Estimates, from a fitted model

ML-estimated highest optical phonon frequency [cm⁻¹]
La2Na3 (P-3m1, No. 164): 169
Ba2MnO6S: 1034
Dy2Ni7Zn16: 279
Lu4O4Se4Zr: 553
Cl4PdRb2: 328
O6SnSr2Ti (Fm-3m, No. 225): 797
Li3O19P7: 1320
BS3Tl2: 901
O8PrRbS2: 1202
Bi7Gd3K2Tl3: 138
FeH4N2Se2F13: 2015
AgBr0.9Cl0.1: 115
Yb0.8Sc0.2F3: 584
BrPrTe (P3m1, No. 156): 173
SrMg5Ge3N8: 826
RbDySe2O8: 953
Ca0.5Yb0.075Er0.015F2.5: 703
DyAsO3.8S0.2: 949
Ba3Eu2F20Sn2: 594
IrI3 (C2/m): 191
Ba2HoNbS6: 426
Al2S4Te: 514
PFeMoO7: 1222
Ba2H6O6Zn: 3558
NbAg3S4: 415
O6Pb2TeZn: 727
K1.5Cs0.5Sb3O8: 844
Ba2O7Sn2Zn: 717
Cr2NiH4O9: 2288
LiMo4O8: 773
Cd4Mg2O14SnW2: 830
B2O12Rb3Ta3: 1272